Within an ML model of the study of a defect (r2SCAN+rVV10, against HSE06's band edges), O on F's site in RbCdSF [P63mc] (remark: further charges may be stable) is found to have a defect formation enthalpy at mid-gap E_F under the growth conditions most favourable to the defect of 1.44 eV.